Estimated by a model fitted to DFT

Calculations on CoSi (100) grown on TiRe (110) with estimated r2SCAN+rVV10 yield a work of separation of 4.77 J/m².
Calculations on the interface between AgMg (110) and AlF3 (11−20) (rhombohedral trifluoride structure) with estimated r2SCAN+rVV10 (remark: this method failed a lab check: a work of adhesion's change between two substrates) yield a work of separation of 0.46 J/m².
With estimated r2SCAN+rVV10, we obtain for YPd3 (100) grown on Zn (0001) a work of separation of 3.02 J/m².
With estimated r2SCAN+rVV10, we obtain for MnGa (001) grown on ScPtSb (100) (remark: this method failed a lab check: work of separation) a work of separation of 2.5 J/m².
With estimated r2SCAN+rVV10, we obtain for TiSi2 (001) [Fddd] grown on wurtzite CuI (0001)B (remark: this method failed a lab check: work of separation) a work of separation of 1.11 J/m².
With estimated r2SCAN+rVV10, we obtain for NaErS2 (10-14) grown on KCl (100) a work of separation of 0.34 J/m².
With estimated r2SCAN+rVV10, we obtain for LiF (100) grown on MgMoN2 (10-12) a work of separation of 0.64 J/m².
Calculations on ZrMo2 (100) grown on KF (100) with estimated r2SCAN+rVV10 (remark: this method failed a lab check: work of separation) yield a work of separation of 0.91 J/m².
With estimated r2SCAN+rVV10, we obtain for Sr3P4 (100) grown on RbHoO2 (0001) a work of separation of 0.29 J/m².
With estimated r2SCAN+rVV10, we obtain for Au (100) grown on HfH2 (101) a work of separation of 2.88 J/m².
With estimated r2SCAN+rVV10, we obtain for VTc (100) grown on Cu (110) a work of separation of 3.88 J/m².
Calculations on Al (110) grown on MgAl2O4 (100) with estimated r2SCAN+rVV10 (remark: this method failed a lab check: work of separation) yield a work of separation of 1.9 J/m².